Calculated results with some random noise added

## monoclinic HfO2 (P21/c), Ti on Hf's site next to interstitial F
approximate HSE06 hybrid DFT results
remark: Ti_Hf–F_i can rearrange into a lower defect; F_i can rearrange into a lower defect
association energy for (Ti_Hf-F_i)[-1] from Ti_Hf[0] + F_i[-1] (> 0 is attractive): 0.63 eV

## anatase TiO2 (I4_1/amd, #141), yttrium–yttrium defect pair (Y_Ti–Y_Ti)
approximate HSE06 hybrid DFT results
association energy for (Y_Ti-Y_Ti)[-2] from Y_Ti[-1] + Y_Ti[-1] (> 0 is attractive): -0.36 eV

## zircon (ZrSiO4), yttrium–aluminum defect pair (Y_Zr–Al_Si)
approximate HSE06 hybrid DFT results
E_CBM - E(-1/-2): 5.5 eV

## 4H-SiC, hydrogen–oxygen defect pair (H_i–O_C)
approximate HSE06 hybrid DFT results
association energy for (O_C-H_i)[-1] from O_C[0] + H_i[-1] (> 0 is attractive): 0.8 eV

## baddeleyite (ZrO2), silicon–lanthanum defect pair (Si_Zr–La_Zr)
approximate HSE06 hybrid DFT results
association energy for EF at midgap (> 0 is attractive): 0.8 eV

## alpha-SnO (P4/nmm, #129), yttrium–potassium defect pair (Y_Sn–K_Sn)
approximate HSE06 hybrid DFT results
association energy for (K_Sn-Y_Sn)[0] from K_Sn[-1] + Y_Sn[+1] (> 0 is attractive): 0.59 eV

## InGaZnO4 (P2/m, #10), vacancy–lithium defect pair (Vac_Ga–Li_Zn), alloy with ordered site occupancy
approximate HSE06 hybrid DFT results
remark: Li_Zn–v_Ga(-4) can rearrange into a lower defect; Li_Zn–v_Ga(-4) may not be converged; Li_Zn–v_Ga can rearrange into a lower defect; v_Ga can rearrange into a lower defect
association energy for (Li_Zn-Vac_Ga)[-4] from Li_Zn[-1] + Vac_Ga[-3] (> 0 is attractive): -0.92 eV

## diamond-cubic Ge (Fd-3m), B on Ge's site next to interstitial Li
approximate HSE06 hybrid DFT results
association energy for neutral pair from neutral constituents (> 0 is attractive): 1.26 eV

## α-Al2O3 (R-3c), Zn on Al's site next to Zr on Al's site
approximate HSE06 hybrid DFT results
remark: Zn_Al–Zr_Al(-3) has rearranged away from the named sites; some electrons of Zn_Al–Zr_Al(-3) may be the host's own
association energy for (Zn_Al-Zr_Al)[-3] from Zn_Al[-1] + Zr_Al[-1] + e⁻ (> 0 is attractive): -0.36 eV

## wurtzite GaN, lithium–germanium defect pair (Li_Ga–Ge_Ga)
approximate HSE06 hybrid DFT results
association energy for (Ge_Ga-Li_Ga)[-1] from Ge_Ga[+1] + Li_Ga[-2] (> 0 is attractive): 0.81 eV

## zinc-blende SiGe (F-43m), Ga on Si's site next to interstitial F, an ordered alloy
approximate HSE06 hybrid DFT results
remark: Ga_Si–F_i can rearrange into a lower defect; F_i can rearrange into a lower defect
association energy for EF at the CBM (> 0 is attractive): -0.7 eV

## wurtzite AlN (P6_3mc, #186), gallium–gallium defect pair (Ga_Al–Ga_Al)
approximate HSE06 hybrid DFT results
association energy for neutral pair from neutral constituents (> 0 is attractive): 0.38 eV